# Surrogate-model predictions for known or invented materials (not calculations)

ML-r2SCAN run on hexagonal AgHf2O [P63/mmc, No. 194], Va_O^0 defect, O-rich finished: defect formation energy = 5.62 eV
ML-r2SCAN with hybrid band edges run on a-SiAl0.8Sr0.8 on Ga2AsSb (remark: a learned potential made the glass; this method failed a lab check) finished: electron barrier = 1.48 eV
ML-r2SCAN run on orthorhombic N2NiZr4 [Cmcm, No. 63], Va_Zr^0 defect, Zr-rich finished: defect formation energy = 3.51 eV
ML-r2SCAN run on YNi12Ti6 [R-3m] finished: predicted band gap = 0.00 eV
ML-r2SCAN run on monoclinic Ag11ErIn [C2/m, No. 12], single In ↔ Ag site swap, charge: 0 finished: energy to exchange two nearby atoms = 0.02 eV
ML-r2SCAN with HSE06 band edges run on triclinic NdO4V [P-1, No. 2], Nd_i defect (remark: further charges may be stable; 4f levels left out) finished: transition level above valence band (+1/0) = 3.64 eV
ML-HSE06 with spin–orbit coupling run on In0.5Ga0.5P/In0.125Al0.8125Ga0.0625P interface, strained to GaAs (001) (remark: this method failed a lab check) finished: hole barrier from the first layer into the second = 0.33 eV
ML-r2SCAN+rVV10 with HSE06 band edges run on P4/mbm Nb3B2(100) on R3c Ag3AsS3(11-20) (remark: this method failed a lab check) finished: electron barrier = 1.24 eV
ML-r2SCAN run on monoclinic GeLa2Ni [P21/m, No. 11] finished: energy of formation = -0.62 eV per atom
ML-r2SCAN+rVV10 run on Cu(001) on Mg2SiO4(100) (olivine structure) (remark: this method failed a lab check) finished: work of separation = 0.97 J/m²
ML-r2SCAN run on orthorhombic BaCsN9Th6 [Imm2, No. 44] finished: bulk modulus = 96 GPa
ML-r2SCAN run on BaAl2O(BO3)2 [R32], (0001) surface finished: surface energy = 0.86 J/m²
ML-HSE06 run on monoclinic As4Ca3Sn2 [C2/c, No. 15], Te_As defect (remark: further charges may be stable) finished: transition level above valence band (+1/0) = 1.03 eV
ML-HSE06 run on triclinic C30H22P2 [P-1, No. 2] finished: predicted band gap = 3.91 eV
ML-r2SCAN run on antimony in gold at 900 K finished: free energy of segregation to grain boundaries = -0.33 eV
ML-r2SCAN run on tetragonal Fe5Ir2Rh [I4/mmm, No. 139], (301) slab finished: surface energy = 2.39 J/m²